{"compound": "Ag₆Tl₂Zr₃HfF₂₄", "space_group": "Cm", "system": "at 300 K", "method": "ML-DFT (r2SCAN)", "κL (isotopically pure) [W/m·K]": 0.52}
{"compound": "Pm-3m SrHg(110) on R-3m GeSb2Te4(0001)", "method": "ML-r2SCAN+rVV10", "remark": "this method failed a lab check", "work of separation W_sep [J/m^2]": 0.96}
{"compound": "C₂₀H₁₆Fe₂N₄O₂₁V₈", "space_group": "P1̄", "method": "ML-r2SCAN+rVV10", "enthalpy of formation [eV atom⁻¹]": -0.99}
{"compound": "interface between ZrN and GaN(101̄0)", "method": "ML-DFT (r2SCAN)", "interfacial energy per unit area (γ_int) [J/m^2]": 0.75}